Estimated by a model fitted to DFT

hafnium oxide (#29), Fe–Lu complex (Fe$_{Hf}$–Lu$_{Hf}$)
functional: surrogate HSE06
complex binding energy (neutral defects, positive if bound): 0.65 eV

SiC (P63mc), W migration by the vacancy mechanism, 4H, on Si's site, paired with a vacancy of Si, charge +1
functional: surrogate r²SCAN
migration barrier: 5.39 eV